A fitted model's guesses for possibly hypothetical materials (not first-principles results)

When AlxGa1−xP (x = 0.8125)/AlAs, pseudomorphic on ZnSe0.9375Te0.0625(110) is calculated with ML-HSE06 + spin-orbit coupling (remark: this method failed a lab check), the VBM of Al0.8125Ga0.1875P relative to AlAs is -0.27 eV.